Surrogate-model predictions

| formula | theory | remark | work of separation [J m⁻²] |
|---|---|---|---|
| Fm-3m thorium(110) on P21/m Ta2Se3(10-1) | ML-r²SCAN+rVV10 | - | 1.79 |
| P4/mcc tantalum tetratelluride (110) on I4/mmm Gd2BiO2(101) | ML-r²SCAN+rVV10 | - | 0.69 |
| Pm-3m TiIr3(111) on Fm-3m LaMg3(111) | ML-r²SCAN+rVV10 | - | 3.61 |
| Fm-3m calcium sulfide (100) on Pnma LaAsTe(101) | ML-r²SCAN+rVV10 | - | 0.49 |
| P-6m2 zirconium monotelluride (10-10) on P4mm lead titanate (210) | ML-r²SCAN+rVV10 | this method failed a lab check: work of separation | 0.64 |
| Im-3m Fe(110) on P4/nmm LaOCl(001) | ML-r²SCAN+rVV10 | this method failed a lab check: work of separation | 0.56 |
| Pnnm copper diselenide (001) on P-3m1 tantalum hemicarbide (10-10) | ML-r²SCAN+rVV10 | - | 4.4 |
| Fm-3m yttrium dihydride (110) on Immm Ti3B4(001) | ML-r²SCAN+rVV10 | - | 1.78 |
| I4/mmm NbGa3(101) on P-31m ditantalum nitride (11-2-1) | ML-r²SCAN+rVV10 | - | 3.56 |
| P6/mmm YGa2(11-20) on Pm-3m uranium trioxide (110) | ML-r²SCAN+rVV10 | this method failed a lab check: work of separation | 1.93 |
| Fm-3m LaS(100) on Fm-3m HoAs(100) | ML-r²SCAN+rVV10 | - | 1.57 |
| Pm-3m Ba3SnO(100) on P63/mmc titanium(0001) | ML-r²SCAN+rVV10 | - | 1.96 |
| I4/mmm Hf3Te2(001) on Fm-3m magnesium oxide (100) | ML-r²SCAN+rVV10 | this method failed a lab check: work of separation | 0.37 |
| R-3m B6P(0001) on 4H SiC(0001)A | ML-r²SCAN+rVV10 | - | 4.23 |
| R-3m PtCoO2(0001) on R-3m LiPb(10-11) | ML-r²SCAN+rVV10 | - | 3.88 |
| P4/mmm BaNb4O6(100) on I41/amd tin(101) | ML-r²SCAN+rVV10 | - | 1.59 |
| Fm-3m diiridium phosphide (111) on P63/m Nb3S4(10-10) | ML-r²SCAN+rVV10 | - | 2.05 |
| P6/mmm lithium nitride (10-10) on R-3m bismuth telluride (0001) | ML-r²SCAN+rVV10 | - | 0.57 |
| P63/mmc thallium indium disulfide (0001) on R-3 chromium tribromide (0001) | ML-r²SCAN+rVV10 | - | 0.22 |
| Pm-3m Ti3InN(111) on Pna21 zinc chloride (110) | ML-r²SCAN+rVV10 | this method failed a lab check: work of separation | 1.42 |
| P-31m ditantalum nitride (10-10) on Pnma tin sesquisulfide (001) | ML-r²SCAN+rVV10 | this method failed a lab check: work of separation | 2.55 |
| P63/mmc niobium diselenide (0001) on P-3m1 zirconium ditelluride (0001) | ML-r²SCAN+rVV10 | - | 0.31 |
| P4/mmm FeNi(001) on C2/m Ti8Se3(001) | ML-r²SCAN+rVV10 | - | 3.45 |
| Fm-3m Co2MnGe(100) on R-3c Zr3O(10-11) | ML-r²SCAN+rVV10 | - | 4.39 |